Machine-learning estimates, not calculations

ML-estimated HSE06 run on 4H-SiC, Ca_Si-V_Si pair in the 0 charge state finished: migration enthalpy = 4.87 eV